Machine-learning estimates, not calculations

According to surrogate r²SCAN+rVV10, cubic YPd3 (111)/tantalum nitride (10-11) (P-6m2) has a work of separation of 3.6 J/m².
At the surrogate r²SCAN+rVV10 level, monoclinic Ta6S (100)/orthorhombic Ge2ON2 (110) (remark: this method failed a lab check: work of separation) shows a work of separation of 3.1 J/m².